Task: estimate the ML-DD-RSH-CAM result for an interstitial H atom (H_i) in monoclinic WO8P2 [No. 12] (remark: further charges may be stable).
Answer: ε(+/0) − Ev 3.53 eV